Estimates, from a fitted model

Columns: ML-estimated Debye characteristic temperature [K]; ML-estimated thermal conductivity κ [W/(m K)]; ML-estimated point of fusion [K]; ML-estimated modulus of compression [GPa]; ML-estimated formation enthalpy per atom [eV/atom]
Sn1.09Sb0.91Pt: 250 3.78 1299 124 -0.49
Ca3MnC2: 372 4.52 1552 61 -0.27
SnCoGe: 348 37.4 1084 127 -0.12
Sr2TaSnF6: 241 1.22 1204 55 -3.1
Mg0.9Ru0.1: 365 27.1 938 47.6 -0.05
PbBr4 (P21/c): 103 0.50 395 11.5 -0.57
La4Rh4Sb: 196 6.9 1423 78 -0.9
V9Sb14Ru3Rh3: 274 4.38 1368 117 -0.32
Sc1.25Zn3.75Co19P12: 500 3.63 1525 186 -0.60
iron dicarbide (FeC2): 750 47.7 1649 225 0.31
Mg2.4Ba0.6Sb0.995Bi0.995Te0.01: 219 1.70 1240 37.2 -0.65
vanadium pentabromide (VBr5): 122 0.90 366 9.5 -0.72
EuSr0.5Ba0.5NiO4: 371 2.77 1734 132 -2.6
Mn21.85Fe1.15Tb6: 316 3.20 1404 86 -0.12
RbCo2N2: 295 10.6 1238 59 -0.18
Rh0.4Ru0.6: 502 90 2200 286 0.01